Estimated by a model fitted to DFT

Within surrogate r2SCAN+rVV10, tantalum diboride (0001) deposited on rubidium hexachloroplumbate (111) (remark: this method failed a lab check: work of separation) is found to have a work of separation (WoS) of 2.4 J/m². cesium germanium iodide (112̄0) deposited on CuPN₂(110) was studied in surrogate r2SCAN+rVV10, where its work of separation (WoS) equals 0.41 J/m². Within surrogate r2SCAN+rVV10, R-3c Ni3C(10-14) on R3m BaTiO3(11-20) (remark: this method failed a lab check: work of separation) is found to have a work of separation (WoS) of 1.46 J/m². nickel monoaluminide (111) deposited on tin selenide (100) [Pnma] was studied in surrogate r2SCAN+rVV10 (remark: this method failed a lab check: work of separation), where its work of separation (WoS) equals 1.47 J/m². silver(III) oxide (010) deposited on copper germanium sulfide (010) was studied in surrogate r2SCAN+rVV10, where its work of separation (WoS) equals 2.67 J/m². Within surrogate r2SCAN+rVV10, Pnma IrGe(101) on Pnma MgB4(100) (remark: this method failed a lab check: work of separation) is found to have a work of separation (WoS) of 2.18 J/m². copper germanium telluride (010) deposited on pentatitanium trisilicide (101̄0) was studied in surrogate r2SCAN+rVV10, where its work of separation (WoS) equals 2.32 J/m². Within surrogate r2SCAN+rVV10, Ti₂Se(100) deposited on niobium arsenide (001) is found to have a work of separation (WoS) of 3.97 J/m². Cmcm YGe3(010) on Fm-3m NbN(100) was studied in surrogate r2SCAN+rVV10, where its work of separation (WoS) equals 1.96 J/m². Within surrogate r2SCAN+rVV10, ruthenium diboride (100) deposited on aluminum fluoride (0001) (remark: this method failed a lab check: work of separation) is found to have a work of separation (WoS) of 0.97 J/m². Within surrogate r2SCAN+rVV10, Cmcm ZrSi(010) on Pbam Y4C5(010) is found to have a work of separation (WoS) of 2.35 J/m². P4/nmm ZrSiS(001) on R-3m RbYS2(0001) was studied in surrogate r2SCAN+rVV10 (remark: this method failed a lab check: work of separation), where its work of separation (WoS) equals 0.26 J/m². cobalt monosilicide (110) deposited on strontium titanate (110) was studied in surrogate r2SCAN+rVV10 (remark: this method failed a lab check: work of separation), where its work of separation (WoS) equals 1.27 J/m². copper dialuminide (110) deposited on zirconium silicon selenide (001) was studied in surrogate r2SCAN+rVV10, where its work of separation (WoS) equals 0.64 J/m². Within surrogate r2SCAN+rVV10, ErMg(110) deposited on bismuth oxybromide (001) (remark: this method failed a lab check: work of separation) is found to have a work of separation (WoS) of 1.2 J/m². Pnma CaSc2O4(100) on F-43m SiC(111)B was studied in surrogate r2SCAN+rVV10, where its work of separation (WoS) equals 1.94 J/m².